# Predictions of a model fitted to DFT

We ran ML-r2SCAN+rVV10 on CaLa₂Te₄ (P2/m, monoclinic) and found that its hole mass is 0.78 m_e.

We ran ML-HSE06 + spin-orbit coupling on the junction between In₀.₆₂₅Al₀.₁₈₇₅Ga₀.₁₈₇₅As and GaSb (substrate: InP(110)) (remark: this method failed a lab check) and found that its electron barrier from the first layer into the second is 0.57 eV.

When the (111) surface of Mg2TmFeO6 (C2/m) (from the bulk band edges) is calculated with ML-r2SCAN+U (remark: 4f levels left out), the ionization energy is 6.65 eV.

We ran ML-r2SCAN on Fe₂NiCo (Cmmm, orthorhombic) and found that its formation energy is -0.08 eV/atom.